ML estimates.

| Formula | Space group | Functional | Spin-orbit-corrected cohesive energy E_coh [eV/atom] |
|---|---|---|---|
| Rh8BiSb2 | P-1 | ML-r²SCAN | 4.5 |